Estimated by a model fitted to DFT

Task: estimate the ML-estimated r2SCAN+rVV10 result for P63/mmc Cr2AlC(0001) on C2/c LiTa3O8(110) (remark: this method failed a lab check: work of separation).
Answer: interfacial work of separation 1.86 J/m2

Task: estimate the ML-estimated r2SCAN+rVV10 result for ZrB2(10-11) deposited on LaPd3(100).
Answer: interfacial work of separation 3.76 J/m2

Q: What does ML-estimated r2SCAN+rVV10 give for Fd-3m Bi2Ir2O7(100) on P63/m Nb3Se4(10-10)?
A: The interfacial work of separation is 2.24 J/m2.

Task: estimate the ML-estimated r2SCAN+rVV10 result for P4/mbm Ta3B2(110) on Pnma BaCu2Se2(001) (remark: this method failed a lab check: work of separation).
Answer: interfacial work of separation 3.16 J/m2

Q: What does ML-estimated r2SCAN+rVV10 give for Pb(100) deposited on Hf5Si3(10-10)?
A: The interfacial work of separation is 2.23 J/m2.

Q: What does ML-estimated r2SCAN+rVV10 give for Pb(100) deposited on CaSO4(010) (remark: this method failed a lab check: work of separation)?
A: The interfacial work of separation is 0.27 J/m2.

Task: estimate the ML-estimated r2SCAN+rVV10 result for Li(110) deposited on Ru7B3(0001).
Answer: interfacial work of separation 3.12 J/m2

Q: What does ML-estimated r2SCAN+rVV10 give for Ba2TiO4(001) deposited on CuSbS2(001)?
A: The interfacial work of separation is 0.82 J/m2.